Neural-network predictions for materials that may not exist (not calculations)

formula, space group, theory, me* [m_e]
PbCPF6Br3, "Pm, no. 6", ML-r2SCAN+rVV10, 1.8
KOsH2Cl8, "P-1, no. 2", ML-r2SCAN+rVV10, 11
C4H10FeN2O4, C2/m, ML-r2SCAN+rVV10, 9
BaSrSe2S4, "Pbam, no. 55", ML-r2SCAN+rVV10, 0.6